compound	method	remark	electron barrier from the first layer into the second [eV]
MgS0.3125Te0.6875/AlSb heterojunction on GaSb(001)	ML-HSE06 with spin–orbit coupling	this method failed a lab check	0.08
In0.625Al0.375P/CdS heterojunction on GaAs(001)	ML-HSE06 with spin–orbit coupling	this method failed a lab check	-0.95